Rough figures, taken from calculations and perturbed at random

Crystal, Space group, System, Theory, Remark, Result
AlN, -, complex of Al-site Ge and Al-site Zn, approximate hybrid DFT (HSE06), -, transition level above valence band (+1/0) 0.3 eV
4H-SiC, P63mc, Ge on Si's site next to interstitial H, approximate hybrid DFT (HSE06), -, binding energy (positive if they attract) (between neutral defects) 0.1 eV
O4SiZr, "I4_1/amd, tetragonal", complex of O-site F and a vacant Zr site, approximate hybrid DFT (HSE06), v_Zr(-4) may not be converged, binding energy (positive if they attract) (F_O(+1) + v_Zr(-4) → F_O–v_Zr(-3)) 2.31 eV
BN, "F-43m, cubic", complex of B-site C and N-site O, approximate hybrid DFT (HSE06), -, binding energy (positive if they attract) (C_B(+1) + O_N(+1) → C_B–O_N(+2)) -1.03 eV
baddeleyite-type HfO2, -, complex of Hf-site W and a H interstitial, approximate hybrid DFT (HSE06), some electrons of W_Hf–H_i(-2) may be the host's own; some electrons of W_Hf–H_i(-3) may be the host's own, transition level above valence band (-2/-3) 4.95 eV
Si, -, complex of a substitutional C atom and a substitutional S atom, approximate hybrid DFT (HSE06), -, binding energy (positive if they attract) (between neutral defects) 1.41 eV
AsGa, -, complex of Ga on the As site and Ga-site In, approximate hybrid DFT (HSE06), -, transition level above valence band (-1/-2) 1.09 eV
2H-S2W, -, H interstitial, approximate hybrid DFT (HSE06), -, transition level below conduction band (0/-1) -0.02 eV